ML estimates (not calculations):

ML-r2SCAN with spin–orbit coupling run on As3PS4O16 [C2/c] finished: r2SCAN gap with the coupling = 4.90 eV
ML-r2SCAN with spin–orbit coupling run on C7H11BrP2OSe [C2] finished: r2SCAN gap with the coupling = 3.27 eV
ML-r2SCAN with spin–orbit coupling run on Rb3Te2PtCl5 [C2/m] finished: r2SCAN gap with the coupling = 1.10 eV
ML-r2SCAN with spin–orbit coupling run on NaCa2GaF8 [Cmmm] finished: r2SCAN gap with the coupling = 7.07 eV
ML-r2SCAN with spin–orbit coupling run on BaBrCl [Pnma] finished: r2SCAN gap with the coupling = 5.11 eV
ML-r2SCAN with spin–orbit coupling run on ZnPbSi2O6 [Cmcm] finished: r2SCAN gap with the coupling = 3.93 eV
ML-r2SCAN with spin–orbit coupling run on PtSeO [P2_1/m] finished: r2SCAN gap with the coupling = 0.41 eV
ML-r2SCAN with spin–orbit coupling run on RaSrSn2S4 [Pbca] finished: r2SCAN gap with the coupling = 1.65 eV
ML-r2SCAN with spin–orbit coupling run on RaHf7Zr7Te3Se28 [P2_1/c] finished: r2SCAN gap with the coupling = 0.51 eV
ML-r2SCAN with spin–orbit coupling run on CaSrTi2O6 [I4mm] finished: r2SCAN gap with the coupling = 2.37 eV
ML-r2SCAN with spin–orbit coupling run on Pb5S2I6 [C2/m] finished: r2SCAN gap with the coupling = 1.56 eV
ML-r2SCAN with spin–orbit coupling run on La3Hf4BiSb4O24 [P-1] finished: r2SCAN gap with the coupling = 3.72 eV